Estimated by a model fitted to DFT

Diffusion of Be-site In via Be vacancies in wurtzite BeO (charge state -3) was studied in ML-r²SCAN, where its migration barrier equals 2.19 eV.
The V_Si-Na_i complex in diamond cubic Si [Fd-3m] was studied in ML-estimated HSE06, where its association energy (energy cost of separating the pair) for neutral defects equals 1.45 eV.
Ti migration by the interstitial mechanism in ZrO2 [P42/nmc] (tetragonal, charge +2) was studied in surrogate HSE06, where its migration barrier equals 2.29 eV.
Within estimated HSE06, the V_C-K_i complex in diamond (C) is found to have an association energy (energy cost of separating the pair) for n-type limit, EF = Ec of 7.03 eV.
N on O's site next to interstitial Mn in HfO2 [Pca21] was studied in surrogate HSE06, where its association energy (energy cost of separating the pair) for N_O[+] + Mn_i[3+] -> (N_O-Mn_i)[4+] equals 1.24 eV.
Within ML-HSE06, the O_N-C_i complex in beta-Si3N4 is found to have an association energy (energy cost of separating the pair) for p-type limit, EF = Ev of -1.57 eV.
Within ML-predicted HSE06, the Hf_In-S_O complex in c-In2O3 (remark: shallow levels aren't counted) is found to have a (3+/5+) level's depth below the conduction band minimum of 2.06 eV.
Within estimated HSE06, the Ag_La-Ta_La complex in A-type La2O3 is found to have an association energy (energy cost of separating the pair) for Ag_La[2-] + Ta_La[2+] -> (Ag_La-Ta_La)[0] of 0.85 eV.
As on Ge's site next to interstitial Cl in diamond-cubic Ge [Fd-3m] was studied in ML-estimated HSE06 (remark: shallow levels aren't counted), where its (+/2+) level relative to the valence band maximum equals 0.28 eV.
Within surrogate HSE06, Be on Si's site next to P on C's site in 3C-SiC [F-43m] (remark: shallow levels aren't counted) is found to have a (-/0) level's depth below the conduction band minimum of 1.45 eV.
Within ML-estimated HSE06, the S_O-C_i complex in zincite (ZnO) is found to have an association energy (energy cost of separating the pair) for n-type limit, EF = Ec of 0.01 eV.
Within ML-predicted HSE06, the Sr_Ga-V_O complex in beta-Ga2O3 [C2/m] is found to have an association energy (energy cost of separating the pair) for Sr_Ga[-] + V_O[0] -> (Sr_Ga-V_O)[-] of 0.54 eV.
Within ML-predicted r²SCAN, I migration by the vacancy mechanism in HfSiO4 [I41/amd] (zircon-type, on O's site, paired with a vacancy of O, charge +1) is found to have a migration barrier of 4.41 eV.
Cl on O's site next to In on Sn's site in rutile SnO2 [P42/mnm] was studied in estimated HSE06, where its association energy (energy cost of separating the pair) for Cl_O[+] + In_Sn[0] -> (Cl_O-In_Sn)[+] equals 0.83 eV.
Within ML-HSE06, N on Al's site next to interstitial Li in wurtzite AlN [P63mc] (remark: shallow levels aren't counted) is found to have a (+/2+) level relative to the valence band maximum of 1.44 eV.
Within ML-predicted HSE06, S on O's site next to interstitial H in cubic Sc2O3 [Ia-3] (remark: shallow levels aren't counted) is found to have a (-/+) level relative to the valence band maximum of 3.91 eV.